These notes report only estimates from a machine-learned model of what the named methods would give, not calculations or measurements. Some random noise has been added.

Here the segregation energy for an interstitial Mo atom at the junction of Ni3Ge and Si(110) (remark: an idealized interface) is given by estimated r2SCAN as about -2.4 eV.
For the Ti_i defect at the Eu (bcc)/Ge(001) interface (remark: an idealized interface), we find the estimated r2SCAN segregation energy (final minus initial energy as the dopant leaves the semiconductor interior for the best interface site) to be -2.7 eV.
For Tl (hcp) on SiGe(001) with one Zr atom in an interstitial position at the interface (remark: an idealized interface), we find the estimated r2SCAN energy of segregation (dopant at the optimal interface site minus dopant in the semiconductor) to be about -2.06 eV.
Question: For substitutional Sn on the Ge site at the PdIn/Ge(001) interface (remark: an idealized interface), what is the best-site segregation energy (interface minus semiconductor interior) in estimated r2SCAN? Answer: -0.64 eV.
Result for the Mn_i defect at the interface of Lu on SiGe(110) (remark: an idealized interface), estimated r2SCAN level, energy of segregation (dopant at the optimal interface site minus dopant in the semiconductor): -2.89 eV.
The segregation energy per atom (most stable interface position minus a position inside the semiconductor) for Ag at an interstitial site at the interface of Tm (hcp) on SiGe(001) (remark: an idealized interface), according to estimated r2SCAN, is about -2.8 eV.
